# Neural-network predictions

Co3O2F4 in P21/c by ML-r2SCAN+U and HSE06 -> static dielectric constant 9.5
MnGe(LaO3)2 in R-3 by ML-r2SCAN+U and HSE06 -> static dielectric constant 28.6
Mn15Si17O48 in P1 by ML-r2SCAN -> static dielectric constant 8.6
Sr2AgO3 in P-1 by ML-r2SCAN -> static dielectric constant 17.3
MgGaAsS in Pca21 by ML-r2SCAN+rVV10 -> static dielectric constant 9.2
Li2ZrGeO5 in P4/nmm by ML-r2SCAN -> static dielectric constant 15.0
CdZnSnSe4 in I-4 by ML-r2SCAN and r2SCAN+rVV10 -> static dielectric constant 10.2
Ra2GeO4 in I4/mmm by ML-r2SCAN -> static dielectric constant 19.9
Zn3O2Cl2 in P21/c by ML-r2SCAN -> static dielectric constant 9.6
KGdMo2O8 in P2/c by ML-r2SCAN and HSE06 -> static dielectric constant 10.6
CsTlHgBr4 in P21/m by ML-r2SCAN and r2SCAN+rVV10 -> static dielectric constant 11.4
PbTm2Se4 in Pnma by ML-r2SCAN and r2SCAN+rVV10 -> static dielectric constant 38.7
NaGaO3 in P63 by ML-r2SCAN -> static dielectric constant 6.40
YbBi2O4Cl in P4/mmm by ML-r2SCAN and PBEsol+U -> static dielectric constant 24.0
CaZnIn4Ge2N8 in Pm by ML-r2SCANh -> static dielectric constant 11.7
CuAuVO5 in C2/m by ML-r2SCAN+U and HSE06 -> static dielectric constant 8.1
MgPuN2 in R3 by ML-r2SCAN -> static dielectric constant 28.0
BaCoP2O7 in P-1 by ML-r2SCAN+U and HSE06 -> static dielectric constant 8.2
MnAu2Cl8 in P21/c by ML-r2SCAN+U and HSE06 -> static dielectric constant 5.49
Cu3NiP4O14 in Pnnn by ML-r2SCAN -> static dielectric constant 7.3
cubic NiRh2O4 by ML-r2SCAN+U and HSE06 -> static dielectric constant 9.9
In2W2O7 in I41/a by ML-r2SCAN+U, with HSE06's ε∞ -> static dielectric constant 61.6
NiTeO4 in P21212 by ML-r2SCAN+U and HSE06 -> static dielectric constant 9.9
HfMnCr3Fe3O12 in P-1 by ML-r2SCAN+U and HSE06 -> static dielectric constant 16.2